Rough figures, taken from calculations and perturbed at random

gallium phosphide, interstitial Br (Br_{i}) diffusion, charge state -1
functional: approximate DFT-r2SCAN
remark: The lowest form's or the saddle's largest moves, in the smaller cell and then in HSE06, add up to over 0.8 Å, so HSE06's value is less sure
migration barrier in all three dimensions: 1.35 eV

bixbyite scandium oxide (Ia-3), interstitial H (H_{i}) diffusion, charge state -1
functional: approximate DFT-r2SCAN
migration barrier in all three dimensions: 1.73 eV

GaSb (F-43m), P migration by the interstitial mechanism, zinc-blende, charge +1
functional: approximate DFT-HSE06
migration barrier in all three dimensions: 0.95 eV

SiC (F-43m), N migration by the vacancy mechanism, 3C, on C's site, paired with a vacancy of C, charge +2, unpaired electrons: 1
functional: approximate DFT-r2SCAN
migration barrier in all three dimensions: 4.49 eV

silver, diffusion of the Co_{Ag}-V_{Ag} complex
functional: approximate DFT-r2SCAN
migration barrier in all three dimensions: 0.68 eV

rutile germanium dioxide (P4_2/mnm), diffusion of the W_{Ge}-V_{Ge} complex, charge state -2
functional: approximate DFT-r2SCAN
migration energy along [0 0 1]: 4.44 eV

zircon-type hafnium silicate (I4_1/amd), interstitial Ti (Ti_{i}) diffusion, charge state +2, unpaired electrons: 2
functional: approximate DFT-r2SCAN
migration energy along [0 0 1]: 0.51 eV

hexagonal boron nitride (P6_3/mmc), interstitial Br (Br_{i}) diffusion, charge state +1
functional: approximate DFT-HSE06
Em in the (0 0 1) plane: 0.1 eV

silicon, interstitial Ti (Ti_{i}) diffusion, charge state 0, unpaired electrons: 2
functional: approximate DFT-HSE06
migration barrier in all three dimensions: 1.25 eV

cadmium telluride, interstitial P (P_{i}) diffusion, charge state +1
functional: approximate DFT-r2SCAN
remark: At the highest saddle the closed shell isn't the lowest electronic state
migration barrier in all three dimensions: 0.91 eV

SrTiO3 (I4/mcm), He migration by the interstitial mechanism, tetragonal, charge 0
functional: approximate DFT-r2SCAN
migration barrier in all three dimensions: 0.84 eV

zinc oxide, interstitial Ni (Ni_{i}) diffusion, charge state +2, unpaired electrons: 2
functional: approximate DFT-HSE06
Em in the (0 0 1) plane: 1.65 eV

hexagonal lanthanum oxide (P-3m1), interstitial Ar (Ar_{i}) diffusion, charge state 0
functional: approximate DFT-r2SCAN
Em in the (0 0 1) plane: 1.05 eV